{"formula": "Li2V(PO4)I2", "sg": "Pna21", "xc": "ML-r2SCAN+U", "predicted direct gap Eg^dir [eV]": 1.38}